At the ML-r2SCAN level, CaWP glass (atomic ratio Ca:W:P = 70:6:24) (remark: a learned potential made the glass) shows a density of 2.30 g/cm³. According to ML-r²SCAN+rVV10, amorphous Ge–Si–O (30.3 at.% Ge, 3 at.% Si and 66.7 at.% O) (remark: a learned potential made the glass) has a density of 3.47 g/cm³. At the ML-r²SCAN+rVV10 level, amorphous CuInGeS (atomic ratio Cu:In:Ge:S = 28:21:15:36) (remark: a learned potential made the glass) shows a density of 5.20 g/cm³. According to ML-r2SCAN, FeTaGaB glass (atomic ratio Fe:Ta:Ga:B = 53:13:13:21) (remark: a learned potential made the glass) has a density of 9.25 g/cm³. According to ML-r²SCAN+rVV10, amorphous La67Ba24Hf9 oxide (remark: a learned potential made the glass) has a density of 6.21 g/cm³. According to ML-r²SCAN+rVV10, amorphous GeTeS (atomic ratio Ge:Te:S = 26:45:29) (remark: a learned potential made the glass) has a density of 4.45 g/cm³. At the ML-r²SCAN+rVV10 level, amorphous Hf49Ta19Ti16La16 oxide (remark: a learned potential made the glass) shows a density of 7.82 g/cm³. According to ML-r²SCAN+rVV10, amorphous Ge37Sb24Se39 (remark: a learned potential made the glass) has a density of 5.16 g/cm³. At the ML-r²SCAN+rVV10 level, amorphous GeTeSe (atomic ratio Ge:Te:Se = 13:17:70) (remark: a learned potential made the glass) shows a density of 4.52 g/cm³. According to ML-r²SCAN+rVV10, amorphous Si83La17 oxynitride with 53% N (remark: a learned potential made the glass) has a density of 3.59 g/cm³. At the ML-r2SCAN level, MoBP glass (atomic ratio Mo:B:P = 78:8:14) (remark: a learned potential made the glass) shows a density of 9.03 g/cm³. According to ML-r²SCAN+rVV10, amorphous Ge–Si–Mg–O (14.3 at.% Ge, 12.5 at.% Si, 9.9 at.% Mg and 63.4 at.% O) (remark: a learned potential made the glass) has a density of 3.32 g/cm³. According to ML-r²SCAN+rVV10, amorphous Ga–In–Si–O (14.4 at.% Ga, 12.9 at.% In, 10.6 at.% Si and 62.1 at.% O) (remark: a learned potential made the glass) has a density of 4.92 g/cm³. At the ML-r²SCAN+rVV10 level, amorphous Ca59Mg41 oxide (remark: a learned potential made the glass) shows a density of 2.92 g/cm³. According to ML-r²SCAN+rVV10, amorphous Ti41Zr40Y10Hf9 oxide (remark: a learned potential made the glass) has a density of 5.29 g/cm³. According to ML-r²SCAN+rVV10, amorphous Nb–Ti–Zr–La–O (11.3 at.% Nb, 8.4 at.% Ti, 7.7 at.% Zr, 4.8 at.% La and 67.7 at.% O) (remark: a learned potential made the glass) has a density of 4.98 g/cm³. At the ML-r²SCAN+rVV10 level, amorphous Hf–Y–La–O (26.7 at.% Hf, 5.5 at.% Y, 2.4 at.% La and 65.3 at.% O) (remark: a learned potential made the glass) shows a density of 8.59 g/cm³. At the ML-r²SCAN+rVV10 level, amorphous GeAsSbSe (atomic ratio Ge:As:Sb:Se = 15:25:28:32) (remark: a learned potential made the glass) shows a density of 5.16 g/cm³. At the ML-r²SCAN+rVV10 level, amorphous La37Al34Ta29 oxide (remark: a learned potential made the glass) shows a density of 6.13 g/cm³. At the ML-r2SCAN level, CoFeYGe glass (atomic ratio Co:Fe:Y:Ge = 51:23:17:9) (remark: a learned potential made the glass) shows a density of 7.25 g/cm³. According to ML-r²SCAN+rVV10, amorphous P–Hf–O (19.8 at.% P, 10.2 at.% Hf and 70 at.% O) (remark: a learned potential made the glass) has a density of 4.29 g/cm³. According to ML-r²SCAN+rVV10, amorphous AsSbTeSe (atomic ratio As:Sb:Te:Se = 18:29:29:24) (remark: a learned potential made the glass) has a density of 5.45 g/cm³. According to ML-r²SCAN+rVV10, amorphous Ge33Na54Se13 (remark: a learned potential made the glass) has a density of 3.61 g/cm³. At the ML-r²SCAN+rVV10 level, amorphous Si57Fe43 oxide (remark: a learned potential made the glass) shows a density of 3.05 g/cm³. At the ML-r²SCAN+rVV10 level, amorphous Al–Zr–O–N (34.7 at.% Al, 6.6 at.% Zr, 45.8 at.% O and 12.9 at.% N) (remark: a learned potential made the glass) shows a density of 3.61 g/cm³. According to ML-r²SCAN+rVV10, amorphous Sr–Al–B–O (21.7 at.% Sr, 19.1 at.% Al, 3.5 at.% B and 55.7 at.% O) (remark: a learned potential made the glass) has a density of 3.74 g/cm³. At the ML-r²SCAN+rVV10 level, amorphous Y87Te9La4 oxide (remark: a learned potential made the glass) shows a density of 5.26 g/cm³. According to ML-r²SCAN+rVV10, amorphous La–Si–O (19 at.% La, 17.5 at.% Si and 63.5 at.% O) (remark: a learned potential made the glass) has a density of 4.75 g/cm³. According to ML-r²SCAN+rVV10, amorphous Sn51B49 oxynitride with 50% N (remark: a learned potential made the glass) has a density of 4.72 g/cm³. At the ML-r²SCAN+rVV10 level, amorphous Ta–Ge–Zn–Zr–O (20.3 at.% Ta, 5.3 at.% Ge, 3.7 at.% Zn, 1.9 at.% Zr and 68.8 at.% O) (remark: a learned potential made the glass) shows a density of 6.82 g/cm³. At the ML-r2SCAN level, ZrCoTaB glass (atomic ratio Zr:Co:Ta:B = 49:32:12:7) (remark: a learned potential made the glass) shows a density of 8.35 g/cm³. According to ML-r²SCAN+rVV10, amorphous GaSiSe (atomic ratio Ga:Si:Se = 15:7:78) (remark: a learned potential made the glass) has a density of 4.21 g/cm³.